compound, functional, remark, n-SBH [eV]
ML MoSSe (S side down) on a Ta2Se electrode, ML-r2SCAN+rVV10 with HSE06 band edges, this method failed a lab check, 0.12
ML MoSe2 on a Cu(100) electrode, ML-r2SCAN+rVV10 with HSE06 band edges, this method failed a lab check, 0.67
ML MoTe2 on a TiS2 electrode, ML-r2SCAN+rVV10 with HSE06 band edges, this method failed a lab check, 1.42
ML SnSe2 on a Mg(0001) electrode, ML-r2SCAN+rVV10 with HSE06 band edges, this method failed a lab check, 0.09